Estimates, from a fitted model

Columns: ML-estimated elastic constant C11 [GPa]; ML-estimated thermal conductivity [W/(m K)]; ML-estimated ΔH_f [eV/atom]
Cs4Mn2FeOsO7 80 1.56 -1.72
lithium scandium chromium fluoride LiSc<sub>0.4</sub>Cr<sub>0.6</sub>F<sub>4</sub> 110 2.31 -3.40
Pd0.6Ni0.4 240 91 -0.04
PbIn<sub>2</sub> intermetallic 46 21.5 -0.02
Fe<sub>0.33</sub>Ni<sub>0.67</sub> intermetallic 240 131 -0.08
MnSi<sub>2</sub> (manganese disilicide) 330 10.3 -0.28
Cu<sub>3</sub>Pd<sub>0.9593</sub>Ni<sub>0.0297</sub>Li intermetallic 150 118 -0.16
PrMn<sub>3</sub> intermetallic 100 3.34 -0.08
P5 Si3 180 19.8 -0.24
Nb<sub>0.4</sub>Mn<sub>2.6</sub> intermetallic (P6<sub>3</sub>/mmc, #194) 180 9.3 -0.10
Ba2 O1 Sb2 Zn2 90 1.23 -1.26
V0.77Cr0.23 270 33.5 -0.04
Ir<sub>0.85</sub>Ni<sub>0.15</sub> intermetallic 500 82 0.01
rhodium germanide Rh<sub>0.25</sub>Ge<sub>0.75</sub> 200 10.1 -0.25
barium zirconium oxide Ba<sub>5</sub>Zr<sub>2</sub>O<sub>9</sub> 180 1.88 -3.41
TaMnMo 370 23.3 -0.13
K2RuO3 90 2.41 -1.53
manganese molybdenum sulfide MnMo<sub>6</sub>S<sub>13</sub> 210 22.4 -0.93
YB<sub>5.358</sub>P<sub>0.342</sub> 450 31.1 -0.52
Sr3Fe3Ge2SbO14 120 1.84 -2.26
Hf<sub>6</sub>Pd<sub>2</sub>Al<sub>5</sub> intermetallic 240 15.2 -0.60
Na4SrTe3 43 1.93 -1.27
C<sub>0.99</sub>Ge<sub>0.01</sub> 1100 1273 0.01
ScIr4Sb12 190 3.10 -0.42
Al2 Co3 Dy6 O21 Si3 270 2.64 -3.25
Br4 O1 W1 30 1.00 -0.96
Co0.57Cu0.43 250 88 0.05
ordered Cs<sub>0.5</sub>Na<sub>0.5</sub>Cl 38 0.91 -2.21